Within ML-r2SCAN meta-GGA, the (101) surface of tetragonal ZnBaO (I4/mmm) is found to have a work function Φ of 2.22 eV.
Within ML-r2SCAN meta-GGA, the (010) surface of orthorhombic ordered YAs0.75P0.25 (Cmmm) is found to have a work function Φ of 3.98 eV.